These calculated values have been blurred a little, so none is exact.

Method: approximate r2SCAN+rVV10; property: W_sep; structure: cubic BaMoO3 (110)/cubic BP (110) (remark: this method failed a lab check: work of separation); value: about 2.28 J/m^2.
For the W_sep for cubic YSe (100)/cubic LaP (100) (remark: this method failed a lab check: work of separation), the approximate r2SCAN+rVV10 value is about 0.40 J/m^2.
What does approximate r2SCAN+rVV10 give for the W_sep of hexagonal Nb4AlC3 (0001)/cubic MnSe (100) (remark: this method failed a lab check: work of separation)? 2.02 J/m^2.
For the W_sep for Fd-3m LaRh2(100) on Pa-3 RuS2(100) (remark: this method failed a lab check: work of separation), the approximate r2SCAN+rVV10 value is about 2.59 J/m^2.
For TiSi2 (021) [Cmcm]/orthorhombic Pd3S (001), we find the approximate r2SCAN+rVV10 W_sep to be 3.05 J/m^2.
Estimated W_sep for orthorhombic perovskite SrNbO3 (010)/antifluorite Rh2P (100) (approximate r2SCAN+rVV10): about 3.73 J/m^2.
The W_sep obtained with approximate r2SCAN+rVV10 for the TiN (001)–TaN-terminated ε-TaN-type TaN (0001) interface is about 2.08 J/m^2.
Note that the approximate r2SCAN+rVV10 W_sep for rock-salt NiO (100)/cubic ZnSe (100) is 0.64 J/m^2.
Note on Cu(111) on N-ended TaN(11−21) (ε-TaN structure): W_sep with approximate r2SCAN+rVV10 is about 2.74 J/m^2.
Turning to monoclinic TaSe3 (10-1)/cubic NdB6 (111), the approximate r2SCAN+rVV10 W_sep amounts to 0.59 J/m^2.
Our approximate r2SCAN+rVV10 estimate of the W_sep for orthorhombic Pb3O4 (100)/rhombohedral BaTiO3 (11-20) is about 1.5 J/m^2.
What does approximate r2SCAN+rVV10 give for the W_sep of tetragonal Hf3Si2 (110)/orthorhombic Sr2Nb2O7 (010) (remark: this method failed a lab check: work of separation)? 2.36 J/m^2.
With exchange and correlation described by approximate r2SCAN+rVV10, the W_sep for Fe2P-type Pd2Si (10-10)/cubic AlAs (110) (remark: this method failed a lab check: work of separation) is about 1.59 J/m^2.
Next is C49 ZrSi2 (001)/rhombohedral In5Cl9 (01-12) (remark: this method failed a lab check: work of separation), where approximate r2SCAN+rVV10 puts the W_sep at about 0.72 J/m^2.
